Estimates, from a fitted model

ML-estimated elastic constant C44 [GPa]
TlYCl4: 8.7
Sr4SbAsO (I4mm, #107): 28.4
SrKF3 (Pm-3m, #221): 16.2
Cu2Mn4O5: 31.9
Pt2IrAl: 145
Si3Ag3ClO7: 21.8
CsTlF2: 7.2
Zr0.9Hf0.1: 36.2
Hf0.95Zr0.05: 56
AlS: 10.4
CoGaY: 56
PtB6: 128
Nd0.7Gd0.3: 17.9
V5SnB2: 129
DyCu5.4Ga6.6 (I4/mmm, #139): 55
Mo3N4 (Pm-3m): 159